Values estimated by a neural network:

formula & space group & functional & conduction-band polaron mass [m_e] \\
\hline
SrAl2N2 & P63/mmc & ML-DFT (r2SCAN) & 0.48 \\
InCdZn2BSeS7 & Cm & ML-DFT (r2SCAN) & 0.90 \\
V4CrNaO12 & P-1 & ML-DFT (r2SCAN) & 7.8 \\
Ca4Se2C & Cmcm & ML-DFT (r2SCAN) & 0.70 \\
Ga3Sr3CsGe4H6 & C2 & ML-DFT (r2SCAN) & 0.46 \\
Mg6CaSnB6O18 & R-3 & ML-DFT (r2SCAN) & 1.06 \\
Cu3Nb7S6O37 & P23 & ML-DFT (r2SCAN) & 11.1 \\
Ag2Sc5Na3O10 & P1 & ML-DFT (r2SCAN) & 1.56 \\
KHW2O7 & P-1 & ML-DFT (r2SCAN) & 10.2 \\
ordered Mg0.5Zn0.5Ag2GeS4 & C2/c & ML-DFT (r2SCAN) & 0.225 \\
BiAlNi2Hf2 & I-42d & ML-DFT (r2SCAN) & 0.57 \\
AgGaOS & P21/c & ML-DFT (r2SCAN) & 0.323 \\
BiNaO2 & P63/mmc & ML-DFT (r2SCAN) & 0.51 \\
KTe3 & P-1 & ML-r²SCAN+rVV10 and r²SCAN & 0.303 \\
InCa2O3Cl & P4/nmm & ML-DFT (r2SCAN) & 0.71 \\
InCu2O3Cl & P4/nmm & ML-DFT (r2SCAN) & 2.73 \\
ordered Sr0.5Ca0.5AgF3 & P21/c & ML-DFT (r2SCAN) & 1.66 \\
BrOF3 & P212121 & ML-r²SCAN+rVV10 and r²SCAN & 7.6 \\
Al7MgLiP8 & F-43m & ML-r²SCAN+rVV10 and r²SCAN & 0.404 \\
CrBi2YO6 & R3 & ML-DFT (r2SCAN) & 1.02 \\
ScK3As6Se12 & P-3 & ML-r²SCAN+rVV10 and r²SCAN & 0.94 \\
CaAg2SiS4 & I-4 & ML-DFT (r2SCAN) & 0.337 \\
Sr2LaInO5 & Cmc21 & ML-r²SCAN+rVV10 and r²SCAN & 0.63 \\
C20H18N2O8 & P-1 & ML-DFT (r2SCAN) & 6.8 \\
ScGaO2Te & P21/m & ML-DFT (r2SCAN) & 0.94 \\
DySeF & R-3m & ML-DFT (r2SCAN) & 0.89 \\
InMg2O3Cl & P4/nmm & ML-DFT (r2SCAN) & 0.54 \\
AlAgK2As2 & Ibam & ML-r²SCAN+rVV10 and r²SCAN & 0.167 \\
Bi6FeScSO15 & C2/m & ML-DFT (r2SCAN) & 2.39 \\
K2Zn4B2BrCl3O6 & C2/c & ML-DFT (r2SCAN) & 0.89 \\
RbYSe2 & C2/m & ML-DFT (r2SCAN) & 0.93 \\
Cu2Co4Mg3Li3Fr3Se12 & P-1 & ML-DFT (r2SCAN) & 2.56 \\